formula, symmetry, theory, IIR of the strongest band [km/mol]
Rb3(TeO3)(OH), "P2_1/m, No. 11", ML-r2SCAN+rVV10 and r2SCAN, 637